Machine-learning estimates, not calculations

Interstitial Au (Au_i) diffusion in Si (q = -1) was studied in ML-estimated r²SCAN, where its migration barrier equals 0.62 eV.
Hf-site Fe next to Hf-site W (Fe_Hf–W_Hf) in monoclinic HfO2 in P2_1/c, No. 14 was studied in surrogate HSE (remark: shallow levels aren't counted), where its charge-state transition level (+2/+1) referenced to the VBM equals 0.68 eV.
Interstitial Co (Co_i) diffusion in β-Ga2O3 (q = 0) was studied in ML-r²SCAN, where its migration barrier equals 0.09 eV.
Within ML-predicted HSE, a C interstitial next to a H interstitial (C_i–H_i) in gallium nitride GaN is found to have a pairing energy ((C_i-H_i)[+1] from C_i[0] + H_i[+1], > 0 is attractive) of 1.57 eV.
Within ML-r²SCAN, C migration by the vacancy mechanism in BeO in P63mc (wurtzite, on O's site, paired with a vacancy of O, charge 0) is found to have a migration barrier of 3.03 eV.
Within ML-HSE, N-site I next to Si-site Mg (I_N–Mg_Si) in sinoite (Si2N2O) is found to have a pairing energy ((I_N-Mg_Si)[0] from I_N[+2] + Mg_Si[−2], > 0 is attractive) of 3.39 eV.
Within ML-estimated HSE, O-site C next to La-site Si (C_O–Si_La) in hexagonal La2O3 is found to have a pairing energy (neutral defects, > 0 is attractive) of 3.08 eV.
Y migration by the vacancy mechanism in Mo in Im-3m (bcc, on Mo's site, paired with a vacancy of Mo) was studied in estimated r²SCAN, where its migration barrier equals 1.59 eV.